Output of a DFT surrogate for materials that may not exist (not calculations).

| formula | space group | case | theory | remark | result |
|---|---|---|---|---|---|
| non-crystalline Se59Ga28Ge13 | - | - | ML-r2SCAN with HSE06's shift | a learned potential made the glass; this method failed a lab check | predicted Tauc gap 1.63 eV |
| PbAl2S4 | I422, tetragonal | (102) surface, from the bulk band edges | ML-DFT (r2SCAN) | - | E_vac − E_VBM 6.60 eV |
| K2PuS3 | P21/m | - | ML-hybrid DFT (HSE06) | - | predicted bandgap 1.52 eV |
| Hf4Sc2Zn3Ga3 | Pmmm, orthorhombic | - | ML-DFT (r2SCAN) | - | formation energy -0.41 eV per atom |
| Ag(001) on MgCO3(10−14) (calcite structure) | - | - | ML-r2SCAN+rVV10 | this method failed a lab check | ideal work of separation 0.45 J/m² |
| KPrO2 | P21/c, monoclinic | - | ML-DFT (r2SCAN) | without LO-TO splitting | maximum zone-center phonon frequency (no LO-TO splitting) 495 cm⁻¹ |
| Ba3Sr4O7 | R3, rhombohedral | - | ML-r2SCAN+rVV10 | - | CBM effective mass 0.64 m_0 |
| AlAs0.875P0.125/Al0.375Ga0.625As0.8125P0.1875 heterojunction, coherently strained to (001)-oriented Zn0.625Cd0.375Se | - | - | ML-HSE06 + spin-orbit coupling | this method failed a lab check | band offset VBM(AlAs0.875P0.125) − VBM(Al0.375Ga0.625As0.8125P0.1875) -0.36 eV |
| CoSc2O4 | Fd-3m, cubic | (100) surface | ML-DFT (r2SCAN) | - | surface formation energy 1.35 J/m² |
| In0.1875Al0.75Ga0.0625N/Al0.3125Ga0.6875N heterojunction, coherently strained to (10−10)-oriented Al0.1875Ga0.8125N | - | - | ML-HSE06 + spin-orbit coupling | this method failed a lab check | band offset VBM(In0.1875Al0.75Ga0.0625N) − VBM(Al0.3125Ga0.6875N) -0.12 eV |
| non-crystalline SiO2-MgO-Y2O3 (molar ratio 60.9:30.4:8.7) | - | - | ML-DFT (r2SCAN) | a learned potential made the glass | static relative permittivity 7.7 |
| film of Zn(0001) on rock salt-type BaO(001) | - | - | ML-r2SCAN+rVV10 | this method failed a lab check | ideal work of separation 0.82 J/m² |